Surrogate-model predictions for materials that may not exist (not first-principles results):

Q: What does ML-r2SCAN shifted to the HSE06 gap give for CoAuS2 (cobalt gold sulfide) [P63/mmc]?
A: The direct absorption coefficient at 589 nm is 0.8 per μm.

Q: What does ML-r²SCAN give for Sn2CuO6 [P3] (at 300 K)?
A: The heat-capacity-weighted anharmonic phonon linewidth as a percentage of frequency is 1.75.

Task: estimate the ML-r2SCAN+rVV10 result for glassy Al–Ba–Si–O–N (18.3 at.% Al, 14.1 at.% Ba, 10.2 at.% Si, 48.2 at.% O and 9.2 at.% N) (remark: a learned potential made the glass).
Answer: average bond distance 2.252 Å

Task: estimate the ML-r²SCAN result for MgCoZn5 intermetallic [P4/mmm].
Answer: elastic stiffness constant C11 138 GPa

Task: estimate the ML-r²SCAN result for La2Pd2Pt6Sr intermetallic [Amm2].
Answer: fraction of daylight transmitted by a 10-nm-thick film 21.2 %

Task: estimate the ML-r²SCAN result for Al2CrO6 (aluminum chromium oxide) [P42/mnm].
Answer: energy of zero-point lattice vibrations 86 meV atom⁻¹

Q: What does ML-r2SCAN+U+rVV10 and HSE06 give for C4H6PtO6 [P21/c]?
A: The reflectivity below the band gap is 0.0629.

Task: estimate the ML-r²SCAN result for Mg4Pt2In3 intermetallic [C2/m].
Answer: interband imaginary permittivity ε″ at 3 eV 11.7

Task: estimate the ML-r2SCAN + SOC result for Ba3TaSi3Sb3Br6Cl8 [C2].
Answer: spin splitting of the conduction band 0.8 meV

Q: What does ML-r²SCAN give for C2 Ge4 Sc6 Si3 [P-3m1]?
A: The reflection dip wavelength λ_dip is 532 nm.

Task: estimate the ML-r2SCAN + SOC result for C11H12BrVO4 [P-1].
Answer: VB spin splitting 0.00 meV

Task: estimate the ML-r2SCAN + SOC result for AlH2P3O10 [P21/c].
Answer: E_g (r2SCAN+SOC) 6.80 eV

Task: estimate the ML-r2SCAN+rVV10 shifted to the HSE06 gap result for Sc2AgGaTe5 (scandium silver gallium telluride) [Cm].
Answer: refractive index along the c axis at 589 nm 3.86

Q: What does ML-r²SCAN give for Fe4 O3 S3 [R32] (at T = 300 K)?
A: The phonon frequency below which 50% of the heat is carried is 43.5 cm^-1.

Q: What does ML-r²SCAN give for La3PdCu3 intermetallic [Imm2]?
A: The interband imaginary permittivity ε″ at 0.75 eV is 56.

Q: What does ML-HSE06 give for a cobalt-on-lithium antisite defect in Co1 Li1 O6 Si2 [C2/c] (remark: further charges may be stable)?
A: The E_c − ε(+1/0) is 1.31 eV.